Predictions of a model fitted to DFT for real and hypothetical materials

Formula, Theory, Electron barrier [eV]
corundum-type Al₂O₃(0001) with an In(101) overlayer, ML-r²SCAN+rVV10 with HSE06 band edges, 4.8
TiAl(101) on PbO(001) (litharge structure), ML-r²SCAN+rVV10 with HSE06 band edges, 0.6
quartz-type SiO₂(0001) with an Al₃Sc(111) overlayer, ML-r²SCAN+rVV10 with HSE06 band edges, 2.3
Li₂O(111) with a Tl(0001) overlayer, ML-r²SCAN+rVV10 with HSE06 band edges, 4.7
CaWO₄(001) with a Re(0001) overlayer, ML-r²SCAN+rVV10 with HSE06 band edges, 1.4
ZnTiO₃(10−14) with a Cu(001) overlayer, ML-r²SCAN+rVV10 with HSE06 band edges, 1.3
Ir(111) on KCl(110) (rock salt structure), ML-r²SCAN+rVV10 with HSE06 band edges, 3.3
Fe(110) on Sn-ended SrSnO3(010) (orthorhombic perovskite structure), ML-r²SCAN+rVV10 with HSE06 band edges, 0.6
ZnF₂(100) with a CuPd(110) overlayer, ML-r²SCAN+rVV10 with HSE06 band edges, 1.7
AlN(10−10) with a Na(110) overlayer, ML-r²SCAN+rVV10 with HSE06 band edges, 2.5
CeO₂(111) with a Cr(110) overlayer, ML-r²SCAN+rVV10 with HSE06 band edges, 0.6
PbO(001) with a NiAl(110) overlayer, ML-r²SCAN+rVV10 with HSE06 band edges, 0.8
LiCl(001) with a Ni(001) overlayer, ML-r²SCAN+rVV10 with HSE06 band edges, 3.6
Ti-terminated PbTiO₃(100) with a Zr(0001) overlayer, ML-r²SCAN+rVV10 with HSE06 band edges, 0.3
CuZn(110) on KBr(110) (rock salt structure), ML-r²SCAN+rVV10 with HSE06 band edges, 2.6
MgWO₄(−111) with an Ag(001) overlayer, ML-r²SCAN+rVV10 with HSE06 band edges, 0.5
Al(001) on BaO(001) (rock salt structure), ML-r²SCAN+rVV10 with HSE06 band edges, 0.5
CuAu(101) on ZrO2(001) (tetragonal zirconia structure), ML-r²SCAN+rVV10 with HSE06 band edges, 1.3
α-cristobalite-type SiO₂(001) with a Bi(0001) overlayer, ML-r²SCAN+rVV10 with HSE06 band edges, 3.0
LiF(001) with a Ru(0001) overlayer, ML-r²SCAN+rVV10 with HSE06 band edges, 6.5
LiGaO₂(010) with a NiAl(110) overlayer, ML-r²SCAN+rVV10 with HSE06 band edges, 1.3
Li₂O(111) with an Al₃Sc(111) overlayer, ML-r²SCAN+rVV10 with HSE06 band edges, 4.6
Cr(110) on BaWO4(001) (scheelite structure), ML-r²SCAN+rVV10 with HSE06 band edges, 1.5
MgF₂(100) with a Rh(111) overlayer, ML-r²SCAN+rVV10 with HSE06 band edges, 3.1
MgGa₂O₄(001) with a Zn(0001) overlayer, ML-r²SCAN+rVV10 with HSE06 band edges, 1.4
Ga(010) on Sc2Si2O7(111) (thortveitite structure), ML-r²SCAN+rVV10 with HSE06 band edges, 2.1
LaInO₃(100) with a Pd(001) overlayer, ML-r²SCAN+rVV10 with HSE06 band edges, 2.0
NaCl(001) with an Ir(001) overlayer, ML-r²SCAN+rVV10 with HSE06 band edges, 3.2
MgTiO₃(0001) with a Bi(0001) overlayer, ML-r²SCAN+rVV10 with HSE06 band edges, 2.6
baddeleyite-type ZrO₂(−111) with an AgMg(110) overlayer, ML-r²SCAN+rVV10 with HSE06 band edges, 1.0
Sn(100) on AlPO4(10−12) (berlinite structure), ML-r²SCAN+rVV10 with HSE06 band edges, 2.7
Pt3Sn(111) on NaTaO3(001) (orthorhombic perovskite structure), ML-r²SCAN+rVV10 with HSE06 band edges, 0.6